Surrogate-model predictions

surrogate DFT-HSE06 run on corundum (aluminum oxide), (Si(Al)–Se(O)) defect complex finished: binding energy Eb for Se(O)²⁺ + Si(Al)¹⁺ ⇌ (Se(O)–Si(Al))³⁺ (> 0 is attractive) = -0.67 eV
ML-predicted DFT-HSE06 run on bixbyite yttria, (O(i)–P(O)) defect complex finished: binding energy Eb for P(O)²⁺ + O(i)⁰ ⇌ (P(O)–O(i))²⁺ (> 0 is attractive) = 4.97 eV
ML-DFT-HSE06 run on c-indium(III) oxide, (Mg(In)–Be(In)) defect complex finished: binding energy Eb for Be(In)¹⁺ + Mg(In)⁰ ⇌ (Be(In)–Mg(In))¹⁺ (> 0 is attractive) = 0.92 eV
ML-DFT-HSE06 run on ordered Hf0.5Zr0.5O2 (space group #7), (W(Hf)–Ge(Zr)) defect complex, chemically ordered alloy finished: binding energy Eb for Ge(Zr)²⁻ + W(Hf)⁰ ⇌ (Ge(Zr)–W(Hf))²⁻ (> 0 is attractive) = 0.15 eV
ML-predicted DFT-r2SCAN run on rhombohedral lithium tantalate, palladium interstitial migration, 1+ charge state finished: migration barrier = 1.25 eV
ML-DFT-HSE06 run on polar orthorhombic hafnia (space group #29), (Cr(i)–Al(Hf)) defect complex finished: binding energy Eb for EF = Ev + Eg/2 (> 0 is attractive) = 1.3 eV
surrogate DFT-HSE06 run on 4H-silicon carbide (space group #186), (Cl(i)–Sc(Si)) defect complex (remark: shallow levels aren't counted) finished: (0/2-) transition level below the conduction band = 0.33 eV
surrogate DFT-HSE06 run on wurtzite ZnO (space group P63mc), Ti on Zn's site next to interstitial Li (remark: shallow levels aren't counted) finished: (2+/1+) double donor level above the valence band = 2.33 eV
ML-estimated DFT-HSE06 run on zinc-blende indium phosphide, (As(In)–Al(In)) defect complex finished: binding energy Eb for Al(In)⁰ + As(In)²⁺ ⇌ (Al(In)–As(In))²⁺ (> 0 is attractive) = -0.02 eV
ML-predicted DFT-HSE06 run on β-gallium(III) oxide (space group #12), (Cr(i)–V(Ga)) defect complex finished: binding energy Eb for V(Ga)³⁻ + Cr(i)²⁺ ⇌ (V(Ga)–Cr(i))¹⁻ (> 0 is attractive) = 4.31 eV
surrogate DFT-HSE06 run on zinc-blende ZnS (space group #216), (P(Zn)–N(S)) defect complex (remark: shallow levels aren't counted) finished: (0/2-) transition level above the valence band = 2.97 eV
surrogate DFT-HSE06 run on monoclinic zirconium dioxide (space group #14), (Na(Zr)–La(Zr)) defect complex (remark: shallow levels aren't counted) finished: acceptor ionization energy (0/1-) = 0.71 eV
surrogate DFT-HSE06 run on wurtzite aluminum nitride (space group #186), (Si(Al)–Cd(Al)) defect complex finished: binding energy Eb for Cd(Al)⁰ + Si(Al)¹⁺ ⇌ (Cd(Al)–Si(Al))¹⁺ (> 0 is attractive) = 0.24 eV
estimated DFT-HSE06 run on fluorite-type calcium fluoride, vanadium interstitial migration, 1+ charge state finished: migration barrier = 1.72 eV
surrogate DFT-HSE06 run on α-quartz silica, (N(i)–As(Si)) defect complex finished: binding energy Eb for As(Si)¹⁺ + N(i)²⁺ ⇌ (As(Si)–N(i))³⁺ (> 0 is attractive) = -2.21 eV
estimated DFT-HSE06 run on rutile tin dioxide, (Li(Sn)–Hf(Sn)) defect complex (remark: shallow levels aren't counted) finished: (1-/2-) double acceptor level above the valence band = 1.47 eV
surrogate DFT-HSE06 run on cuprite (copper(I) oxide), (V(Cu)–Be(Cu)) defect complex finished: binding energy Eb for neutral defects (> 0 is attractive) = 2.33 eV
ML-DFT-HSE06 run on β-silicon nitride (space group #176), (Li(i)–Zr(Si)) defect complex finished: binding energy Eb for Zr(Si)⁰ + Li(i)¹⁻ ⇌ (Zr(Si)–Li(i))¹⁻ (> 0 is attractive) = 1.81 eV
ML-DFT-HSE06 run on cubic gallium antimonide, (Hf(Ga)–Cu(Ga)) defect complex finished: binding energy Eb for neutral defects (> 0 is attractive) = 0.98 eV
ML-predicted DFT-HSE06 run on zirconium silicate (space group #141), (Mg(Zr)–Be(Si)) defect complex finished: binding energy Eb for Be(Si)¹⁻ + Mg(Zr)²⁻ ⇌ (Be(Si)–Mg(Zr))³⁻ (> 0 is attractive) = -0.3 eV
estimated DFT-HSE06 run on hexagonal gallium nitride, (Ga(i)–Be(i)) defect complex (remark: shallow levels aren't counted) finished: (2+/1+) double donor level above the valence band = 2.59 eV
ML-DFT-HSE06 run on MgO (space group Fm-3m), F on O's site next to interstitial Li finished: binding energy Eb for F(O)¹⁺ + Li(i)¹⁺ ⇌ (F(O)–Li(i))²⁺ (> 0 is attractive) = -0.48 eV
ML-DFT-HSE06 run on hafnon (hafnium silicate), (Zr(Hf)–Cd(Si)) defect complex finished: binding energy Eb for Cd(Si)²⁺ + Zr(Hf)⁰ ⇌ (Cd(Si)–Zr(Hf))²⁺ (> 0 is attractive) = 0.08 eV
ML-predicted DFT-HSE06 run on diamond-cubic germanium, (Co(Ge)–Co(Ge)) defect complex (remark: shallow levels aren't counted) finished: acceptor ionization energy (0/1-) = 0.54 eV